# Neural-network predictions for real and hypothetical materials

| Formula | Method | Remark | Formation energy per atom (E_form) [eV/atom] |
|---|---|---|---|
| amorphous Mo₆₁B₁₇W₁₆Ta₆ alloy | ML-DFT (r2SCAN) | a learned potential made the glass | 0.16 |
| amorphous 47.3HfO₂–42.9ZrO₂–9.9Al₂O₃ (mol%) | ML-r2SCAN+rVV10 | a learned potential made the glass | -3.62 |
| amorphous Sb29Ge15Se47Te9 | ML-r2SCAN+rVV10 | a learned potential made the glass | -0.13 |
| a-Hf₉₀H₁₀ (2.149 g/cc) | ML-r2SCAN+rVV10 | a learned potential made the glass | 0.11 |
| amorphous 36.1In₂O₃–43.5ZnO–20.4HfO₂ (mol%) | ML-r2SCAN+rVV10 | a learned potential made the glass | -2.06 |
| amorphous Co₇₈B₁₃Ni₉ alloy | ML-DFT (r2SCAN) | a learned potential made the glass | 0.07 |
| amorphous Mg94P6 oxide | ML-r2SCAN+rVV10 | a learned potential made the glass | -2.85 |
| amorphous 23.5K₂O–44.4WO₃–32.1SiO₂ (mol%) | ML-r2SCAN+rVV10 | a learned potential made the glass | -2.50 |